Machine-learning estimates, not calculations

1. monoclinic HfO2, complex of substitutional B on the Hf sublattice and a Nb atom occupying a Hf site: ML-estimated HSE06 stabilization energy of the pair in B_Hf(-2) + Nb_Hf(-1) → B_Hf–Nb_Hf(-3) -0.02 eV
2. monoclinic ZrO2, In_Zr-Sr_Zr complex: ML-predicted HSE06 complex binding energy, In_Zr(-1) + Sr_Zr(0) → In_Zr–Sr_Zr(-1) 0.7 eV